A fitted model's guesses (not first-principles results).

When lanthanum zinc titanate in R-3, No. 148 is calculated with ML-DFT-r2SCAN, the ε_elec from r2SCAN is 5.22.
When P on Si's site in MgAl2SiN4 in I-42m is calculated with ML-r2SCAN with HSE06 band edges (remark: further charges may be stable), the charge-state transition level (0/1+) referenced to the VBM is 4.41 eV.
We ran ML-DFT-r2SCAN on the (001) surface of Li2Ca3Cl7F25 in P21 and found that its E_surf is 0.13 J/m².
When ZnS0.125Se0.875/Al0.1875Ga0.8125P0.5625Sb0.4375 on Ge(110) is calculated with ML-HSE06 + SOC (remark: this method failed a lab check), the electron barrier from ZnS0.125Se0.875 into Al0.1875Ga0.8125P0.5625Sb0.4375 is 0.14 eV.
We ran ML-r2SCANh on the radium niobium oxide RaNb2O6 in P21/c, No. 14 and found that its static ε_r is 40.9.
When O_{i} in zinc titanium oxide Zn3TiO5 in Pmn21, No. 31 is calculated with ML-DFT-HSE06 (remark: further charges may be stable), the charge-state transition level (0/1+) referenced to the VBM is 0.76 eV.
When Ni2Rh2O5 in P321 is calculated with ML-r2SCAN+U (remark: without LO-TO splitting), the highest phonon wavenumber at q = 0 (without LO–TO splitting) is 626 1/cm.
We ran ML-DFT-r2SCAN on Ag2In6Mg16SnY8 in R-3, No. 148 and found that its shear modulus μ is 32.5 GPa.
We ran an ML model of a dielectric-dependent hybrid + SOC on LaLuO3/BaSn0.5Ti0.5O3 on SrTiO3(001) (remark: this method failed a lab check) and found that its hole barrier from LaLuO3 into BaSn0.5Ti0.5O3 is 0.85 eV.
When a-HfO2 with a crystalline Ru3Ti overlayer is calculated with ML-DFT-r2SCAN (remark: a learned potential made the glass; this method failed a lab check), the Φ_m,eff is 4.26 eV.
We ran ML-r2SCAN+rVV10 on the hafnium magnesium manganese sulfide Hf2MgMnS6 in P4122, No. 91 (remark: without LO-TO splitting) and found that its highest phonon wavenumber at q = 0 (without LO–TO splitting) is 384 1/cm.
We ran ML-DFT-r2SCAN on Bi2SbTe in Amm2 and found that its intrinsic resistivity at 300 K is 36.0 micro-ohm cm.
We ran ML-DFT-PBEsol on TaCoCuPd intermetallic in C2/m, No. 12 and found that its shear modulus μ is 85 GPa.
When Cd on amorphous HfSiO4 is calculated with ML-DFT-r2SCAN (remark: a learned potential made the glass; this method failed a lab check), the Φ_m,eff is 4.02 eV.
We ran ML-DFT-HSE06 on AsGa2Se3Y(0 1 0) in Cm, No. 8 (from the bulk band edges) and found that its ionization potential (IP) is 5.39 eV.
We ran ML-DFT-r2SCAN on a Fe/InGaAs2 (001) stack and found that its interface energy per unit area is 3.20 J/m².